ML-r2SCAN with hybrid band edges predicts that a BTbO3/GaN stack (remark: a learned potential made the glass; this method failed a lab check; 4f levels left out) has an electron injection barrier of 2.72 eV.